formula  space group  case  theory  remark  result
amorphous Si18.9Mg18Y5O47.6N10.5  -  -  ML-DFT-r2SCAN  a learned potential made the glass  ΔEf -2.7 eV/atom
BeS  P6_3mc  -  ML-DFT-r2SCAN  -  r2SCAN high-frequency relative permittivity 4.9
BaNbS4  C2/c  -  ML-DFT-r2SCAN  -  estimated band gap 0.3 eV
Ba10Sb4O3  I4/mmm  -  ML-DFT-r2SCAN  -  modulus of rigidity (G) 21 GPa
Nb (110)/B-type pentoxide-type Nb2O5 (110)  -  -  ML-r²SCAN+rVV10  this method failed a lab check  work of separation W_sep 2.4 J/m^2
P2O5  P4_1  -  ML-r²SCAN+U  -  formation energy from the elements -2.1 eV/atom
Pb (111)/fluorite-type BaF2 (110)  -  -  ML-r²SCAN+rVV10  this method failed a lab check  work of separation W_sep 0.3 J/m^2
CsCl-type PrMg (110)/B1 MgO (100) Schottky contact  -  -  ML-r²SCAN+rVV10 with HSE06 band edges  this method failed a lab check; 4f levels left out  φBn 2.2 eV
orthorhombic WP2 (010) with a tetragonal Ga2AsP (001) [zincblende (100)] overlayer  -  -  ML-r²SCAN+rVV10  this method failed a lab check  work of separation W_sep 1.2 J/m^2
Fe5Bi  Cmmm  -  ML-DFT-r2SCAN  -  formation energy from the elements 0.2 eV/atom
amorphous germanium-arsenic-selenium-sulfur (17 at.% Ge, 13 at.% As, 45 at.% Se and 25 at.% S)  -  -  ML-DFT-HSE06  a learned potential made the glass  estimated Eg excluding tail states 2.6 eV
Ba7Zr21Ti3CoSi8  P-3m1  -  ML-DFT-r2SCAN  -  modulus of rigidity (G) 30 GPa
monolayer MoSSe (S side down) on NiTe2  -  -  ML-r²SCAN+rVV10 with HSE06 band edges  this method failed a lab check  φBn 0.4 eV
Ca2LaNbS6  Pc  (010) surface  ML-DFT-r2SCAN  -  valence band maximum below the vacuum level 6.0 eV
SnIrO4  I4_1md  (105) surface  ML-r²SCAN+rVV10  -  workfunction 6.0 eV
amorphous silicon-antimony-sulfur (22 at.% Si, 6 at.% Sb and 72 at.% S)  -  -  ML-DFT-HSE06  a learned potential made the glass  estimated Eg excluding tail states 3.2 eV